Predictions of a model fitted to DFT for possibly hypothetical materials (not simulated directly)

We ran ML-DFT (r2SCAN) on ordered In$_{1.5}$Ga$_{0.5}$Pd$_{3}$Pt (Cmmm) and found that its E$_{f}$ is -0.58 eV per atom.
We ran ML-HSEsol on BeCd$_{3}$Te$_{4}$ (I-42m) and found that its E$_{f}$ is -0.52 eV per atom.
When V2Sc (P4/nmm) is calculated with ML-DFT (r2SCAN), the E$_{f}$ is 0.04 eV per atom.
We ran ML-DFT (r2SCAN) on HoAgTl (P-62m) and found that its E$_{f}$ is -0.36 eV per atom.
We ran ML-r²SCAN+U on TiV$_{5}$(PO$_{4}$)$_{6}$ (P1) and found that its E$_{f}$ is -2.60 eV per atom.
When PdAg$_{3}$ (I4/mmm) is calculated with ML-r²SCAN+rVV10, the E$_{f}$ is -0.06 eV per atom.
We ran ML-DFT (r2SCAN) on Mg$_{2}$Rh$_{3}$Al (Cmmm) and found that its E$_{f}$ is -0.74 eV per atom.
We ran ML-DFT (r2SCAN) on SeCo$_{5}$F$_{6}$ (Immm) and found that its E$_{f}$ is -1.60 eV per atom.
When LuHf$_{4}$N$_{5}$ (R-3m) is calculated with ML-DFT (r2SCAN), the E$_{f}$ is -1.95 eV per atom.
When Ni$_{2}$Rh (P2$_{1}$/m) is calculated with ML-DFT (r2SCAN), the E$_{f}$ is 0.03 eV per atom.
We ran ML-DFT (r2SCAN) on Zr$_{16}$Co$_{2}$As$_{17}$ (P-3m1) and found that its E$_{f}$ is -1.17 eV per atom.
We ran ML-DFT (r2SCAN) on Zr$_{3}$NiAu$_{2}$Al$_{3}$ (P-62m) and found that its E$_{f}$ is -0.73 eV per atom.
When Ce4Ti4As3PO8 (Cmcm) is calculated with ML-DFT (r2SCAN), the E$_{f}$ is -2.83 eV per atom.
We ran ML-r²SCAN+rVV10 on Bi$_{2}$TeS$_{2}$ (R3m) and found that its E$_{f}$ is -0.38 eV per atom.
When CsCuOs$_{2}$Nb$_{2}$O$_{12}$ (Pc) is calculated with ML-DFT (r2SCAN), the E$_{f}$ is -1.88 eV per atom.
When Ta$_{4}$Ge$_{5}$ (I4/mmm) is calculated with ML-DFT (r2SCAN), the E$_{f}$ is -0.11 eV per atom.